Formula  Functional  Remark  Valence-band offset (In0.3125Ga0.6875P minus AlAs0.5P0.5) [eV]
In0.3125Ga0.6875P/AlAs0.5P0.5 on InP(001)  ML-HSE06 + spin-orbit coupling  this method failed a lab check  0.32